RhZnAl (F-43m, no. 216)
functional: ML-r²SCAN
lowest plasmon: 16.2 eV

Au2La9 (Pc, no. 7)
functional: ML-r²SCAN
lowest plasmon: 10.2 eV

Sr5Zn5Cu3Sn6Pd3 (R3m, no. 160)
functional: ML-r²SCAN
lowest plasmon: 12.0 eV

Pt2MgIn (Fm-3m)
functional: ML-r²SCAN
lowest plasmon: 15.0 eV

MgSc8In2Ag3Rh2 (R-3m, no. 166)
functional: ML-r²SCAN
lowest plasmon: 12.3 eV

NdIrAl4 (Cmcm, no. 63)
functional: ML-r²SCAN
lowest plasmon: 15.7 eV

AgBi3Te (Imm2, no. 44)
functional: ML-r²SCAN
lowest plasmon: 13.1 eV

Ga12PtTe3 (P4/mmm, no. 123)
functional: ML-r²SCAN
lowest plasmon: 14.5 eV

YAu2Ge (Fm-3m, no. 225)
functional: ML-r²SCAN
lowest plasmon: 12.9 eV

Sc2RhIr3Ge4 (P-4m2)
functional: ML-r²SCAN
lowest plasmon: 19.4 eV

YRu4Bi12 (Im-3, no. 204)
functional: ML-r²SCAN
lowest plasmon: 15.0 eV

Sc3RhPtGa3Ge (P-6, no. 174)
functional: ML-r²SCAN
lowest plasmon: 15.0 eV